Machine-learning estimates for possibly hypothetical materials:

[ML-r²SCAN+rVV10] amorphous (La₂O₃)₀.₆₁₃(SiO₂)₀.₃₈₇ (remark: a learned potential made the glass): Young's modulus E = 79 GPa
[ML-PBEsol] Ti6ZnSb (space group Pm-3), (100) surface: surface energy per unit area = 1.85 J/m^2
[ML-r²SCAN+U] Cs₃ReO₅ (space group Cmcm), (100) surface plane, from the bulk band edges: valence band maximum below the vacuum level = 3.69 eV
[ML-r²SCAN+rVV10] amorphous As₄₅Se₄₂S₁₃ (at.%) (remark: a learned potential made the glass): Young's modulus E = 15.4 GPa
[ML-r²SCAN] Sb₂Ni₃Ru₃ (space group Cmce): bulk modulus = 201 GPa
[ML-r²SCAN] Nd₂ZnIn₂O₇ (space group P6̄), temperature: 300: mean κ_lat at 300 K with no phonon–isotope scattering (r2SCAN phonon BTE) = 4.8 W m⁻¹ K⁻¹
[ML-r²SCAN with HSE06's shift] amorphous (Ta₂O₅)₀.₅₇₅(HfO₂)₀.₂₂(SiO₂)₀.₂₀₅ (remark: a learned potential made the glass; this method failed a lab check): predicted optical band gap (Tauc) = 4.80 eV
[ML-r²SCAN] Cu, dilute Ti impurity: impurity solution energy relative to its pure element = 0.26 eV